Machine-learning estimates, not calculations

A single F atom replacing Si and Mg occupying one Si site on neighbouring sites in 4H-SiC was studied in ML-HSE06, where its binding energy for E_F pinned at the conduction band's bottom equals 0.42 eV.

Within ML-estimated HSE06, substitutional In on the Hf site and the La-on-Hf substitution on neighbouring sites in monoclinic HfO2 is found to have a complex binding energy, In_Hf(+1) + La_Hf(0) → In_Hf–La_Hf(+1) of 1.25 eV.